Surrogate-model predictions

We ran ML-estimated r2SCAN+rVV10 on the interface between molybdenum(110) and lead(II) oxide (001) (remark: this method failed a lab check: a work of adhesion's change between two substrates) and found that its ideal work of separation is 0.96 J/m2. We ran ML-estimated r2SCAN+rVV10 on Cmcm TlI(010) on P-3m1 Sm2O2S(0001) and found that its ideal work of separation is 0.37 J/m2.